Compound & Space group & Case & Method & Result \\
\hline
LiVP2O7 & P21 & at 300 K & ML-r²SCAN+U & isotopically pure lattice thermal conductivity 5.1 W/(m K) \\
Ca6ZnTeSe7 & P-1 & temperature: 300 & ML-r²SCAN & mean lattice thermal conductivity with one isotope of each element at 300 K by the Boltzmann equation in r2SCAN 1.99 W/(m K) \\
WGeS3 & C2/m & temperature: 300 K & ML-r²SCAN+rVV10 & isotopically pure lattice thermal conductivity 25.8 W/(m K) \\
ordered Sn0.875Ge0.125O2 & P2_1 & temperature: 300 K & ML-r²SCAN & isotopically pure lattice thermal conductivity 18.1 W/(m K) \\
La2FeInO7 & Imma & temperature: 300 K & ML-r²SCAN & isotopically pure lattice thermal conductivity 2.69 W/(m K) \\
Ca9Cd3Ge2SeS14 & P2_12_12_1 & temperature: 300 & ML-r²SCAN+rVV10 & mean lattice thermal conductivity with one isotope of each element at 300 K by the Boltzmann equation in r2SCAN 1.23 W/(m K) \\
Cs2LiAlAs2 & Ibam & - & ML-r²SCAN & mean lattice thermal conductivity with one isotope of each element at 300 K by the Boltzmann equation in r2SCAN 2.00 W/(m K) \\
Gd4HfMg2Ir2O16 & C2 & - & ML-r²SCAN & mean lattice thermal conductivity with one isotope of each element at 300 K by the Boltzmann equation in r2SCAN 3.7 W/(m K) \\
Li2PoO3 & P1 & temperature: 300 K & ML-r²SCAN+rVV10 & isotopically pure lattice thermal conductivity 2.59 W/(m K) \\
KNaCdTe2 & P-43m & temperature: 300 K & ML-r²SCAN+rVV10 & isotopically pure lattice thermal conductivity 0.94 W/(m K) \\
Ga2SiS & I-42d & temperature: 300 K & ML-r²SCAN & isotopically pure lattice thermal conductivity 12.9 W/(m K) \\
Be2B2O5 & Pna21 & temperature: 300 & ML-r²SCAN & mean lattice thermal conductivity with one isotope of each element at 300 K by the Boltzmann equation in r2SCAN 78 W/(m K) \\
Pb6LaO7Br & Cmcm & temperature: 300 K & ML-r²SCAN & isotopically pure lattice thermal conductivity 1.85 W/(m K) \\
CoMnGa4S8 & C2 & temperature: 300 K & ML-r²SCAN & isotopically pure lattice thermal conductivity 9.2 W/(m K) \\
ordered Cs0.5Rb0.5SmS2 & P3c1 & temperature: 300 K & ML-r²SCAN+rVV10 & isotopically pure lattice thermal conductivity 2.83 W/(m K) \\
FeRhF6 & R-3 & temperature: 300 K & ML-r²SCAN & isotopically pure lattice thermal conductivity 13.6 W/(m K) \\
PbS2 (lead(IV) sulfide) & P2_12_12_1 & temperature: 300 K & ML-r²SCAN+rVV10 & isotopically pure lattice thermal conductivity 0.70 W/(m K) \\
ordered AgCd0.5Zn1.5GaSe4 & P-4 & temperature: 300 & ML-r²SCAN+rVV10 & mean lattice thermal conductivity with one isotope of each element at 300 K by the Boltzmann equation in r2SCAN 1.87 W/(m K) \\
AgGaS2 & I-42d & at 300 K & ML-r²SCAN+rVV10 & isotopically pure lattice thermal conductivity 0.92 W/(m K) \\
BaLaSbO6 & P-31c & temperature: 300 K & ML-r²SCAN & isotopically pure lattice thermal conductivity 2.38 W/(m K) \\
HgCd2TeSb4 & P2_1 & temperature: 300 & ML-r²SCAN & mean lattice thermal conductivity with one isotope of each element at 300 K by the Boltzmann equation in r2SCAN 0.90 W/(m K) \\
CuAsO3F & P-1 & temperature: 300 K & ML-r²SCAN & isotopically pure lattice thermal conductivity 5.0 W/(m K) \\
ordered Hg0.5Zn0.5S & Cm & temperature: 300 K & ML-r²SCAN+rVV10 & isotopically pure lattice thermal conductivity 1.24 W/(m K) \\
SrGe2P2 & P42mc & - & ML-r²SCAN & mean lattice thermal conductivity with one isotope of each element at 300 K by the Boltzmann equation in r2SCAN 1.61 W/(m K) \\